Rough figures, taken from calculations and perturbed at random.

For reference, the approximate r²SCAN+rVV10 with HSE06 band edges valence offset (film less substrate) for Pm-3m BaZrO3(110) on P63/mmc SrIn2P2(10-10) is -3.34 eV.
We consider He_i migration in rock-salt ZrN, for which the approximate r2SCAN migration barrier (in all three dimensions) is about 1.00 eV.
The value we adopt for the approximate PBE0 binding energy (positive if they attract) (Mg_Al(0) + Sr_La(0) → Mg_Al–Sr_La(0)) of Sr at the La position paired with Mg at the Al position in rhombohedral LaAlO3 is about 0.45 eV.
Estimated binding energy (positive if they attract) (F_i(-1) + H_i(-1) → F_i–H_i(-2)) for interstitial F next to interstitial H in CaF2 (Fm-3m) (approximate HSE06): about -0.64 eV.
This section concerns Cr_i migration in zinc-blende BN (+2 charge state, unpaired electrons: 2), whose migration barrier (in all three dimensions) in approximate r2SCAN is about 2.26 eV.
System: an interstitial H atom paired with Ba at the Hf position in monoclinic HfO2 (P21/c); functional: approximate HSE06; transition level above valence band (-1/-3): about 5.03 eV.
Our approximate HSE06 estimate of the binding energy (positive if they attract) (between neutral defects) for C on S's site next to Ti on Mo's site in 2H-MoS2 (P63/mmc) is about 0.14 eV.
Using approximate r2SCAN, we find that the transition level above valence band (+2/0) for Cl on Te's site next to P on Te's site in zinc-blende CdTe (F-43m) (remark: the host may rearrange around Cl_Te–P_Te(+2)) is -0.47 eV.
Note that the approximate PBE0 transition level above valence band (+4/+3) for Y at the Zr position paired with N at the O position in monoclinic ZrO2 is about 1.52 eV.
Turning to Sr3Be on amorphous Al2O3 (remark: a learned potential made the glass), the approximate r2SCAN unrelaxed work of separation amounts to 2.70 J/m².
What does approximate HSE06+SOC give for the segregation energy from the bulk of interstitial C in the amorphous film of an a-Ti0.50(Si,Ge)0.50/Si0.5Ge0.5 contact (site 2, 3 Ti, 1 Ge and 4 Si neighbors, sample 16)? -0.8 eV.
At the approximate HSE06 level, the metastable transition level above valence band (-1/-2) for Ti at the Zr position paired with Sr at the Zr position in monoclinic ZrO2 is 1.16 eV.
For Ca_i migration in 3C-SiC (+2 charge state), the migration barrier (in all three dimensions) expected from approximate HSE06 is 1.6 eV.
Going by approximate r2SCAN, the segregation energy (from the interior of Ge) for tellurium replacing germanium or silicon at the interface between the Ge layer and the Si0.25Ge0.75(001) substrate (1.59 x 10^14 cm^-2) (remark: the alloy is an ordered stand-in) should be -0.05 eV.
